ML estimates for possibly hypothetical materials (not first-principles results).

When a neutral zinc vacancy defect in orthorhombic ZnAu [Imma] (in the zinc-rich limit) is calculated with ML-r2SCAN meta-GGA, the formation energy is 0.44 eV.

When hydrogen at an interstitial site in monoclinic CaZnSi2O6 [C2/c] (in the growth environment that most promotes this defect) is calculated with ML-r2SCAN with HSE06 band edges (remark: further charges may be stable), the ΔHf (EF = E_VBM + Eg/2) is 1.12 eV.

We ran ML-r2SCAN+rVV10 on cubic RbAu (110) on monoclinic V2O5 (001) (remark: this method failed a lab check) and found that its work per unit area to separate the interface into two free surfaces is 1.00 J m-2.

When a neutral sulfur vacancy defect in monoclinic CuZnAuSiTeSe2S [P2_1] (in the sulfur-rich limit) is calculated with ML-r2SCAN meta-GGA, the formation energy is 2.48 eV.

We ran ML-r2SCAN meta-GGA on dilute-limit Cu incorporation in bcc Cr and found that its heat of solution ΔH_sol from the pure element is 0.90 eV.

We ran ML-r2SCAN meta-GGA on orthorhombic MgAl4S7 [Pmn2_1] and found that its hole effective mass is 3.23 m_0.

When the In0.125Al0.875As0.0625Sb0.9375–In0.25Al0.75As heterointerface, coherently strained to (001)-oriented InP is calculated with ML-HSE06 with spin–orbit coupling (remark: this method failed a lab check), the VBO (In0.125Al0.875As0.0625Sb0.9375 relative to In0.25Al0.75As) is 0.85 eV.

We ran ML-r2SCAN+rVV10 on tetragonal ordered Mg0.2Zn0.8Se [I-4] and found that its hole effective mass is 0.80 m_0.

When a-SiO2/GdO_x/a-HfO2 is calculated with ML-r2SCAN meta-GGA (remark: a learned potential made the glass; this method failed a lab check; the HfO2 is largely crystalline), the Vth shift is -0.446 V.

When monoclinic Cu3SnSeO7 [P2_1/c] is calculated with ML-r2SCAN meta-GGA, the high-frequency dielectric constant ε∞ (r2SCAN) is 4.95.

We ran ML-r2SCAN+rVV10 on the VSi-terminated A15-type V3Si (001)–Ru (0001) interface (remark: this method failed a lab check) and found that its reversible work per unit area to separate the interface into two free surfaces is 5.15 J m-2.

When F-43m CuI(110) on Fm-3m Xe(110) is calculated with ML-r2SCAN+rVV10 with HSE06 band edges, the VBO (CuI relative to Xe) is 2.61 eV.

When rhombohedral Sc3N2H3 [R-3m] is calculated with ML-HSE06 hybrid DFT, the predicted VBM–CBM gap is 0.10 eV.

When a-Al0.57Zr0.28Nb0.15O1.79 is calculated with ML-r2SCAN with HSE06's shift (remark: a learned potential made the glass; this method failed a lab check), the predicted band gap energy by the Tauc method is 4.51 eV.

When a-Ti0.43Hf0.3W0.22Zr0.05O2.22 is calculated with ML-r2SCAN+rVV10 (remark: a learned potential made the glass), the E-modulus is 96 GPa.

When a (12-2)-oriented surface of monoclinic CaMg2O4 [P2_1/m] is calculated with ML-r2SCAN meta-GGA, the valence band maximum below the vacuum level is 4.67 eV.

We ran ML-HSE06 hybrid DFT on a (10-11)-oriented surface of trigonal Ba2NiPtO6 [P-3m1] (from the bulk band edges) and found that its valence band maximum below the vacuum level is 5.42 eV.

When the interface between Zr5Ge3 and c-BN (110) is calculated with ML-r2SCAN meta-GGA, the interfacial energy γ is 3.13 J m-2.

When trigonal NaLiCdO2 [P3m1] is calculated with ML-r2SCAN meta-GGA, the predicted VBM–CBM gap is 1.46 eV.

When the Rh (100)/Sb2Te3 monolayer contact is calculated with ML-r2SCAN+rVV10, the energy per unit area to separate the interface into unrelaxed slabs is 3.07 J m-2.

When GdPtCo [I41md] is calculated with ML-r2SCAN meta-GGA, the bulk modulus B is 121 GPa.

When a (001)-oriented surface of tetragonal AgIn4AlTe8 [P-42m] (from the bulk band edges) is calculated with ML-r2SCAN+rVV10, the valence band maximum below the vacuum level is 5.15 eV.

We ran ML-r2SCAN meta-GGA on monoclinic Y8CuGa2 [C2/m] and found that its plasma energy ħω_p (r2SCAN) is 1.75 eV.

When Pm-3m YMg(110) on P-3m1 SrZn2As2(0001), fit 2 is calculated with ML-r2SCAN+rVV10 with HSE06 band edges (remark: this method failed a lab check), the Schottky barrier height for electrons is 0.47 eV.

When monoclinic Tl2Cu3AgP2O8 [C2] is calculated with ML-r2SCAN meta-GGA, the electron band mass is 0.96 m_0.

When trigonal CaNb2O6 [P-31m] is calculated with ML-r2SCAN+rVV10, the bulk modulus B is 118 GPa.

We ran ML-r2SCAN+rVV10 on the Cd (0001)/ZrS3 monolayer contact and found that its energy per unit area to separate the interface into unrelaxed slabs is 0.46 J m-2.

When monolayer PbI2 on Re(0001) is calculated with ML-r2SCAN+rVV10 with HSE06 band edges (remark: this method failed a lab check), the Schottky barrier height for electrons is -0.09 eV.

We ran ML-r2SCAN+rVV10 on the (110) surface of Mg5OV4 [I4/m] and found that its γ_surf is 1.20 J m-2.

When Hg and Ca on each other's sites in CaHgTi2O6 [I-42m] (charge: 0) is calculated with ML-r2SCAN meta-GGA, the swap energy ΔE_swap for two nearby atoms is 0.33 eV.

We ran ML-r2SCAN+rVV10 with HSE06 band edges on monoclinic MgGeO3 (010) with a cubic Nb3Sn (110) overlayer (remark: this method failed a lab check) and found that its Schottky barrier height for electrons is 0.49 eV.

When orthorhombic Ti7Ge4O22 [Pbca] is calculated with ML-HSE06 hybrid DFT, the ΔEf is -2.64 eV/atom.